We used a machine-learned model to estimate what the named method would give for every value below; these are not calculations or measurements. Some random noise has been added.

For the best-site segregation energy of an interstitial Pt atom at an interface site in the ZrSi2/SiGe(110) stack (remark: an idealized interface), estimated r2SCAN yields about -2.9 eV.
In this work, the relaxed work of separation (cost per unit area of detaching the film, with the impurity on the more favourable face) for AgMg(110) deposited over 8.6 atoms/nm² of Cl on rhombohedral MoB2-type MoB2(10-14) (remark: this method has passed no lab check, and failed one on pairs that react) at the estimated r2SCAN+rVV10 level is 0.6 J/m².
At the estimated HSE06 level, the pair dissociation energy (energy needed to split the neutral pair into isolated neutral defects) for a pair of adjacent defects in α-Al2O3 comprising interstitial Nb and Si substituting for O is 5.4 eV.
The estimated HSE06 functional places the binding energy (energy released when two neutral defects form a neutral pair) for an interstitial Zr atom as a nearest neighbour of Fe on the Mo sublattice in bulk 2H-MoS2 at about 2.0 eV.
The estimated HSE06 data give the defect-defect binding energy for a defect pair in InGaAs2 with Pt at an interstitial site next to Ti occupying one Ga site (remark: all defects neutral) as about 1.13 eV.
The segregation energy (negative when the best interface site is more stable than a site inside the semiconductor) for substitutional Al at an interface site in the TiPdGe/Si(001) stack (remark: an idealized interface), according to estimated r2SCAN, is -1.2 eV.
This section concerns the B-on-Si substitution at the Si(111) face beneath a layer of Zr2Si (remark: an idealized interface), whose dopant segregation energy (positive if the dopant prefers the semiconductor interior to every interface site) in estimated r2SCAN is about -0.44 eV.
For Sn(100) deposited over Zr at an areal density of 6.7 nm^-2 on B-ended ScB2(11-21) (aluminium diboride structure) (remark: this method has passed no lab check, and failed one on pairs that react), the work of separation (relaxed separated slabs minus the joined interface, per unit area, with the impurity on its preferred side) expected from estimated r2SCAN+rVV10 is 2.5 J/m2.
Estimated r2SCAN predicts the interfacial segregation energy for the Zr5Si3 (Mn5Si3 type)/Si(111) heterointerface hosting the Co interstitial (remark: an idealized interface) to be about -2.6 eV.
Estimated r2SCAN predicts the segregation energy (negative when the best interface site is more stable than a site inside the semiconductor) for an extra Ti atom between lattice sites at the boundary between Si(001) and a film of amorphous Ta0.7Ga0.3O2.2 (remark: an idealized interface; a learned potential made the glass) to be about -2.9 eV.
Checked the estimated r2SCAN relaxed work of separation for the Cu3Au(111)/ZrO2(101) (tetragonal zirconia structure) interface with an amount of B equivalent to 2/3 ML (remark: not checked against measurements) and got 1.2 J/m2.
According to estimated HSE06, the complex binding energy (sum of the two neutral formation energies minus that of the neutral pair) for the Nb_Si substitutional defect adjacent to a substitutional Mo atom in silicon equals 2.7 eV.
In estimated HSE06, the pair binding energy (neutral charge states, negative if unbound) associated with a pair of adjacent defects in silicon comprising S at a site normally held by Si and Nb on the Si sublattice is 2.71 eV.
